amorphous Ge10In6Se72Te12 / ML-r2SCAN with HSE06's shift (remark: a learned potential made the glass; this method failed a lab check) / predicted Tauc band gap: 1.24 eV
monoclinic Ba3As14(001) covered by orthorhombic Bi2TeO6(010) / ML-r2SCAN+rVV10 with HSE06 band edges / Ev(Bi2TeO6) - Ev(Ba3As14): -1.65 eV
amorphous Ge27Si11S62 / ML-r2SCAN+rVV10 (remark: a learned potential made the glass) / formation energy E_f: -0.38 eV atom⁻¹
KNbWO6 in Ima2 / ML-r2SCAN+rVV10 / compression modulus: 101 GPa
RbFeAs6Se2O15 in Cc / ML-r2SCAN+U / compression modulus: 25.2 GPa
H solute in Rh at 650 K / ML-DFT-r2SCAN / grain boundary segregation free energy: -0.38 eV
Se in Al at 400 K / ML-DFT-r2SCAN / grain boundary segregation free energy: -0.94 eV
Cu2ZrO3 in P1 / ML-DFT-r2SCAN / compression modulus: 89 GPa
Sr9MgZn2Se12 in Pnma, selenium interstitial migration, path: the easiest / ML-r2SCAN+rVV10 on a learned potential's paths / activation barrier for hopping: 0.46 eV
Y3Mg4In6Ag2Pt4 in I-42m / ML-DFT-r2SCAN / plasma frequency: 3.94 eV
Sr7MgMn16F48 in P31m / ML-DFT-HSE06 / optical permittivity ε_opt: 2.15
Cd3Mo on a-Al2O3 / ML-DFT-r2SCAN (remark: a learned potential made the glass) / work of separation with slabs frozen at the interface geometry: 0.59 J m-2
Ag2Cr3HfSe8 in P4_2/nnm / ML-DFT-r2SCAN / plasma frequency: 1.69 eV
ZrMnNb2Rh12 in P6_3mc / ML-DFT-r2SCAN / compression modulus: 246 GPa
Na2PdH4 in P4/mmm / ML-DFT-r2SCAN / predicted energy gap: 2.03 eV
Co5Si3 in I4/mcm, (321) surface / ML-DFT-r2SCAN / surface energy per unit area: 1.96 J m-2
(101)-oriented LiIn2 surface in I4_1 / ML-DFT-r2SCAN / work function Φ: 3.78 eV
Pt3Fe on a-ZrO2, interfacial oxygen 2 nm⁻² / ML-DFT-r2SCAN (remark: a learned potential made the glass) / work of separation with slabs frozen at the interface geometry: 2.20 J m-2
ThBiO4 in I4_1/amd / ML-DFT-HSE06 / predicted energy gap: 0.11 eV
amorphous S-P (25 at.% P, balance S) / ML-r2SCAN+rVV10 (remark: a learned potential made the glass) / material density: 2.15 g/cm³
Y3Pt on amorphous Al2O3 / ML-DFT-r2SCAN (remark: a learned potential made the glass; this method failed a lab check) / effective work function (EWF): 3.38 eV
PtIr3 in Pm-3m / ML-DFT-HSE06 / predicted energy gap: 0.00 eV
AlW3O8 in P-1 / ML-r2SCAN+U / effective hole mass: 4.3 m0
Ag2FeSnS4 in I-4 / ML-DFT-HSE06 / optical permittivity ε_opt: 6.53